Machine-learning estimates, not calculations

The nearest-neighbour configuration of one In atom in place of a host Hf atom and an interstitial O atom in monoclinic HfO2 was studied in ML-predicted HSE06, where its binding energy for all-neutral constituents equals 0.9 eV.
Within ML-HSE06, O on C's site next to interstitial Fe in 3C-SiC in F-43m is found to have a binding energy (positive if they attract) (between neutral defects) of 1.43 eV.